Estimated by a model fitted to DFT

crystal & functional & remark & result \\
\hline
Pnma CuSbS2(001) on Fm-3m LiBr(100) & ML-r²SCAN+rVV10 & - & work per unit area to separate the interface into two free surfaces 0.34 J/m^2 \\
cubic YIr$_2$ (110)/orthorhombic lead bromide (101) junction & ML-r²SCAN+rVV10 & this method failed a lab check: work of separation & work per unit area to separate the interface into two free surfaces 1.48 J/m^2 \\
cubic ZrRu (111)/titanium dioxide (112) (I4$_1$/amd) junction & ML-r²SCAN+rVV10 & this method failed a lab check: work of separation & work per unit area to separate the interface into two free surfaces 2.35 J/m^2 \\
Fm-3m BaO(100) on Fm-3m Li2O(111) & ML-r²SCAN+rVV10 & - & work per unit area to separate the interface into two free surfaces 0.65 J/m^2 \\
cubic HfRu (100)/α-W (100) junction & ML-r²SCAN+rVV10 & - & work per unit area to separate the interface into two free surfaces 7.64 J/m^2 \\
face-centered cubic lead (111)/orthorhombic copper germanide (001) junction & ML-r²SCAN+rVV10 & - & work per unit area to separate the interface into two free surfaces 1.56 J/m^2 \\
orthorhombic platinum monogermanide (101)/rhombohedral RbErO$_2$ (0001) junction & ML-r²SCAN+rVV10 & this method failed a lab check: work of separation & work per unit area to separate the interface into two free surfaces 0.42 J/m^2 \\
Pnma NiGe(011) on P21212 Pd7Se4(010) & ML-r²SCAN+rVV10 & - & work per unit area to separate the interface into two free surfaces 2.41 J/m^2 \\
monoclinic cobalt monogermanide (110)/face-centered cubic nickel (110) junction & ML-r²SCAN+rVV10 & - & work per unit area to separate the interface into two free surfaces 3.84 J/m^2 \\
Fm-3m Au(110) on C2/m Pt3Si(10-1) & ML-r²SCAN+rVV10 & - & work per unit area to separate the interface into two free surfaces 2.7 J/m^2 \\
Fm-3m PaN(100) on Fm-3m La(111) & ML-r²SCAN+rVV10 & - & work per unit area to separate the interface into two free surfaces 2.11 J/m^2 \\
anti-ThCr2Si2-type Gd$_2$BiO$_2$ (101)/hexagonal manganese arsenide (10$\bar{1}$0) junction & ML-r²SCAN+rVV10 & - & work per unit area to separate the interface into two free surfaces 1.22 J/m^2 \\
cubic BaNbO$_3$ (100)/CsCl-type YAg (100) junction & ML-r²SCAN+rVV10 & - & work per unit area to separate the interface into two free surfaces 2.32 J/m^2 \\
hexagonal zirconium (0001)/C49 zirconium disilicide (021) junction & ML-r²SCAN+rVV10 & - & work per unit area to separate the interface into two free surfaces 3.69 J/m^2 \\
P42/mnm RuO2(100) on Pm-3m MgPd(110) & ML-r²SCAN+rVV10 & - & work per unit area to separate the interface into two free surfaces 2.97 J/m^2 \\
hexagonal tantalum diboride (10$\bar{1}$1)/cubic rubidium iodide (110) junction & ML-r²SCAN+rVV10 & this method failed a lab check: work of separation & work per unit area to separate the interface into two free surfaces 0.46 J/m^2 \\
Fm-3m Co(110) on P212121 Ag2SiO3(001) & ML-r²SCAN+rVV10 & this method failed a lab check: work of separation & work per unit area to separate the interface into two free surfaces 2.23 J/m^2 \\
monoclinic AlGa$_3$N$_4$ (010) [wurtzite (11-20)]/cubic zinc aluminate (111) junction & ML-r²SCAN+rVV10 & - & work per unit area to separate the interface into two free surfaces 2.32 J/m^2 \\
P-3m1 Sc2C(0001) on P-3m1 CaZn2As2(0001) & ML-r²SCAN+rVV10 & this method failed a lab check: work of separation & work per unit area to separate the interface into two free surfaces 2.08 J/m^2 \\
Ti-terminated Ti$_2$AlN (0001) with a calcium (001) overlayer & ML-r²SCAN+rVV10 & this method has passed no lab check, and failed one on pairs that react & reversible work per unit area to separate the interface into two free surfaces 2.25 J/m^2 \\
Cmcm La3TaO7(001) on I-42d CuAlSe2(110) & ML-r²SCAN+rVV10 & - & work per unit area to separate the interface into two free surfaces 1.32 J/m^2 \\
NaCl-type holmium arsenide (100)/C49 hafnium digermanide (010) junction & ML-r²SCAN+rVV10 & - & work per unit area to separate the interface into two free surfaces 1.53 J/m^2 \\
anti-ThCr2Si2-type Gd$_2$BiO$_2$ (001)/body-centered cubic molybdenum (110) junction & ML-r²SCAN+rVV10 & - & work per unit area to separate the interface into two free surfaces 2.95 J/m^2 \\
α-Al (100)/B2 thorium monotelluride (110) junction & ML-r²SCAN+rVV10 & - & work per unit area to separate the interface into two free surfaces 1.66 J/m^2 \\
B35 CoSn (0001)/rosiaite-type lead metaantimonate (11$\bar{2}$0) junction & ML-r²SCAN+rVV10 & this method failed a lab check: work of separation & work per unit area to separate the interface into two free surfaces 2.54 J/m^2 \\
Ca-terminated calcium stannate (010) with a rhodium (111) overlayer & ML-r²SCAN+rVV10 & this method failed a lab check: a work of adhesion's change between two substrates & reversible work per unit area to separate the interface into two free surfaces 1.27 J/m^2 \\
tetragonal cobalt distannide (101)/trigonal SrMg$_2$N$_2$ (0001) junction & ML-r²SCAN+rVV10 & this method failed a lab check: work of separation & work per unit area to separate the interface into two free surfaces 0.91 J/m^2 \\
hexagonal magnesium (0001)/orthorhombic CaTi$_2$O$_4$ (021) junction & ML-r²SCAN+rVV10 & - & work per unit area to separate the interface into two free surfaces 2.07 J/m^2 \\
magnesium titanate (0001) with a cerium (111) overlayer & ML-r²SCAN+rVV10 & this method failed a lab check: a work of adhesion's change between two substrates & reversible work per unit area to separate the interface into two free surfaces 1.7 J/m^2 \\
Fd-3m LaRh2(100) on Fm-3m YB12(100) & ML-r²SCAN+rVV10 & - & work per unit area to separate the interface into two free surfaces 3.6 J/m^2 \\
hexagonal Ta$_2$GaC (0001)/cubic barium magnesium tungstate (111) junction & ML-r²SCAN+rVV10 & this method failed a lab check: work of separation & work per unit area to separate the interface into two free surfaces 1.49 J/m^2 \\
orthorhombic Pd$_3$S (001)/tetragonal Y$_2$BiO$_2$ (101) junction & ML-r²SCAN+rVV10 & - & work per unit area to separate the interface into two free surfaces 1.84 J/m^2 \\